Machine-learning estimates for possibly hypothetical materials (not simulated directly):

* YHfTi6Ir7Pt [P-3]: ML-r2SCAN average interband contribution to Im(ε) in the 800–2500 nm range 39.1
* Ca6Y3Er3Ge8 [Amm2]: ML-r2SCAN average interband contribution to Im(ε) in the 800–2500 nm range 15.3
* Ti2Ni2Pd [#127]: ML-r2SCAN average interband contribution to Im(ε) in the 800–2500 nm range 41.8
* MnGa2Mg6 [#189]: ML-r2SCAN average interband contribution to Im(ε) in the 800–2500 nm range 57.1